Output of a DFT surrogate (not calculations)

crystal; symmetry; system; theory; remark; result
osmium; P6_3/mmc, #194; dilute Mn impurity; ML-r²SCAN; -; heat of solution with respect to the pure elemental solute 0.38 eV
Pb3Cd6SeS8(011) surface; P-1, #2; -; ML-r2SCAN+rVV10; -; surface energy σ 0.50 J/m^2
iron-zirconium-tantalum-silicon glass (61 at.% Fe, 14 at.% Zr, 13 at.% Ta and 12 at.% Si); -; -; ML-r²SCAN; a learned potential made the glass; energy of formation from the elements -0.05 eV/atom
Al(111) on a Ta-terminated Ta2N(0001) substrate; -; -; ML-r2SCAN+rVV10; this method failed a lab check; W_sep 4.25 J/m^2
amorphous Ba-Bi-La-Nb-O (cation ratio Ba:Bi:La:Nb = 40:31:21:8); -; -; ML-r2SCAN+rVV10; a learned potential made the glass; E 41.2 GPa
Sn3Rb2Br8; C2/m, #12; -; ML-r2SCAN+rVV10; -; formation energy -1.16 eV/atom
GaSi5(100) surface; Pmma, #51; -; ML-r²SCAN; -; surface energy σ 1.18 J/m^2
VCrCaO4; P2_1, #4; -; ML-r2SCAN+U; -; shear modulus G 84 GPa